Output of a DFT surrogate for real and hypothetical materials

When a V$_\text{O}$ center in Mg1 O3 W1 [R3c, rhombohedral] is calculated with ML-HSE06 (remark: further charges may be stable), the (+1/0) thermodynamic transition level above the valence band edge is 0.8 eV.
We ran ML-r²SCAN on Al6 Nb7 V1 Zr2 [Pmmm, orthorhombic] and found that its bulk modulus K is 142 GPa.
When Mn1 Zn5 [Amm2, orthorhombic] is calculated with ML-r²SCAN, the shear modulus is 43 GPa.
We ran ML-r²SCAN on ordered LaAl$_{1.5}$Ga$_{0.5}$As$_{4}$ [P1, triclinic] and found that its shear modulus is 36 GPa.
When crystalline Zr$_{3}$WN$_{4}$/a-Al$_{2}$O$_{3}$ is calculated with ML-r²SCAN (remark: a learned potential made the glass), the W$_{sep}$ (unrelaxed) is 1.2 J/m^2.
We ran ML-r²SCAN on a-SiO$_{2}$/a-HfO$_{2}$ (oxide layer: 50% Ga + 50% Ce) (remark: a learned potential made the glass; this method failed a lab check; the HfO2 is largely crystalline) and found that its V$_{th}$ shift is -0.28 V.
When AgCu2(VO4)2(OH)2 [C2/m] is calculated with ML-r²SCAN, the electron band mass is 6 m₀.
We ran ML-r2SCAN+rVV10 on the (11-1) surface of KTlGa2Te3 [C2/m] and found that its surface energy is 0.3 J/m^2.
When the (112) surface of Au2 Ca2 Ti1 [Immm, orthorhombic] is calculated with an ML model of the study of adsorption in HSE06 (starting from r2SCAN's structures), the energy of hydrogen adsorption with the Heyd–Scuseria–Ernzerhof (HSE06) functional is -0.8 eV.
When Ge and Si on each other's sites in Mg2GeSi3 [C2221] (charge: 0) is calculated with ML-r²SCAN, the formation energy of a pair of neighbouring anti-site defects is -0.1 eV.
When the (110) surface of ordered MgTe$_{0.75}$Se$_{0.25}$ [P$\bar{4}$m2, tetragonal] is calculated with ML-r²SCAN, the surface energy is 0.4 J/m^2.
We ran ML-r2SCAN+U on Mn7SnO12 [I41/acd] and found that its hole effective mass m$_{h}$* is 3.0 m₀.
When C28H24HgN2O2S2 [P-1] is calculated with ML-r2SCAN+rVV10, the electron band mass is 6 m₀.
We ran ML-r²SCAN on BaCaTh2O6 [P-3m1] (temperature: 300) and found that its direction-averaged phonon thermal conductivity of the isotopically pure crystal at 300 K from the Boltzmann transport equation with r2SCAN is 4 W/m-K.
When TiAl(101) on top of zircon-type YPO$_{4}$(100) is calculated with ML-r2SCAN+rVV10 (remark: this method failed a lab check), the ideal work of separation is 0.9 J/m^2.
When a neutral O vacancy in ZnCoSeO4 [Cc] (O-rich) is calculated with ML-r2SCAN+U, the formation enthalpy is 3.0 eV.
When Br on Se's site in Tl2HfSe3 [P21/m] is calculated with ML-r2SCAN+rVV10 with HSE06 band edges (remark: further charges may be stable), the (+1/0) thermodynamic transition level above the valence band edge is 1.0 eV.
We ran ML-r²SCAN on the (110) surface of Ag1 In1 Se5 Zn3 [P$\bar{4}$2m, tetragonal] and found that its IP is 5.8 eV.
When the (001) surface of Bi3 Li3 Ni1 O12 W2 [P$\bar{1}$, triclinic] (from the bulk band edges) is calculated with ML-r2SCAN+U, the IP is 4.1 eV.
When amorphous Nb45Ga39La16 oxide is calculated with ML-r2SCAN with HSE06's shift (remark: a learned potential made the glass; this method failed a lab check), the predicted optical band gap E$_{g}$ from the Tauc plot is 4.5 eV.
We ran ML-r²SCAN on Al1 B1 Ir1 Nd1 O6 [P2$_{1}$, monoclinic] and found that its direction-averaged phonon thermal conductivity of the isotopically pure crystal at 300 K from the Boltzmann transport equation with r2SCAN is 9 W/m-K.
When the monolayer PtTe$_{2}$/NbC(100) interface is calculated with ML-r2SCAN+rVV10 with HSE06 band edges (remark: this method failed a lab check), the electron barrier height is 0.5 eV.
We ran an ML model of the study of adsorption in HSE06+D4 (starting from r2SCAN's structures) on the (111) surface of AuCu3-type LuPd$_{3}$ and found that its energy change on sulfur adsorption using the HSE06 hybrid functional with Grimme's D4 dispersion is -2.1 eV.
When the monolayer MoS$_{2}$/Ni(100) interface is calculated with ML-r2SCAN+rVV10 with HSE06 band edges (remark: this method failed a lab check), the electron barrier height is 0.8 eV.